Estimated by a model fitted to DFT

compound  theory  remark  separation work [J m-2]
Cu(110)/Dy2O3(110) junction  surrogate r²SCAN+rVV10  this method failed a lab check: work of separation  1.6
B6As(10-11)/tetragonal HfO2(100) junction  surrogate r²SCAN+rVV10  -  1.34